# A fitted model's guesses for possibly hypothetical materials (not first-principles results)

KLaO2 [C2] by ML-r2SCAN -> ε_inf 3.44
P21/m PbTi3O7(100) on P-3m1 HfSe2(0001) by ML-r²SCAN+rVV10 with HSE06 band edges -> E_v(PbTi3O7) - E_v(HfSe2) -0.14 eV
Ti5AlGe3 [P63/mcm] by ML-r2SCAN -> estimated VBM–CBM gap 0.00 eV
HfRh5Al4 [P4/mmm], (0 0 1) face by ML-r2SCAN -> γ_surf 2.28 J/m2
amorphous SiO2/HfO2 with an oxide layer of 75% Al and 25% Li by ML-r2SCAN (remark: a learned potential made the glass; this method failed a lab check; the HfO2 is largely crystalline) -> threshold voltage shift -0.293 V
Ba2Mg2Sb3 [C2/m] by ML-r2SCAN -> shear modulus G 23.1 GPa
Sm2Hg2TeMoW2O16 [P1] by ML-r²SCAN+rVV10 -> shear modulus G 27.6 GPa
InMo(PO4)3 [R-3] by ML-r2SCAN -> estimated VBM–CBM gap 1.98 eV